Output of a DFT surrogate for materials that may not exist (not simulated directly).

[ML-r²SCAN] Y6CoS5 (Pnc2): ωp = 1.59 eV
[ML-r²SCAN] Zr4Ru3Zn (Pmmm): ωp = 3.61 eV
[ML-r2SCAN+rVV10] CdTe (Fm-3m): ωp = 2.98 eV
[ML-r²SCAN] La4RuAg (P-6m2): ωp = 2.34 eV